Estimates for ideal, clean interfaces

[ML-r2SCAN+rVV10] NbTe4(110)/TiW(100) [bcc (100)]: ideal work of separation (W_sep) = 2.87 J/m²
[ML-r2SCAN+rVV10] PdCu3(100)/TaP(001): ideal work of separation (W_sep) = 4.34 J/m²
[ML-r2SCAN+rVV10] body-centered cubic W(110)/cubic ZnS(100) (remark: this method failed a lab check: work of separation): ideal work of separation (W_sep) = 2.44 J/m²
[ML-r2SCAN+rVV10] I4/mcm Co2B(101) on R-3m RbSmS2(10-14) (remark: this method failed a lab check: work of separation): ideal work of separation (W_sep) = 1.35 J/m²
[ML-r2SCAN+rVV10] Fm-3m Ar(100) on R-3m CaCN2(11-20): ideal work of separation (W_sep) = 0.14 J/m²
[ML-r2SCAN+rVV10] Pr(0001)/Tl(0001): ideal work of separation (W_sep) = 1.72 J/m²
[ML-r2SCAN+rVV10] ZrRu(100)/Ti2N(110): ideal work of separation (W_sep) = 4.82 J/m²
[ML-r2SCAN+rVV10] LaYO3(001)/RbCaF3(110): ideal work of separation (W_sep) = 1.72 J/m²
[ML-r2SCAN+rVV10] Sr3GeO(001)/Rb2Se(110): ideal work of separation (W_sep) = 0.52 J/m²
[ML-r2SCAN+rVV10] Au(111)/ThS2(001) (remark: this method failed a lab check: work of separation): ideal work of separation (W_sep) = 1.02 J/m²
[ML-r2SCAN+rVV10] NbAs(001)/ZrNi3(10-10): ideal work of separation (W_sep) = 4.82 J/m²
[ML-r2SCAN+rVV10] YCuS2(100)/CuSbS2(001): ideal work of separation (W_sep) = 0.82 J/m²